These calculated values have been blurred a little, so none is exact

When Sc on the Hf site next to Zr at a Hf site in polar orthorhombic HfO2 is calculated with approximate HSE06, the transition level above valence band (0/-1) is 0.54 eV.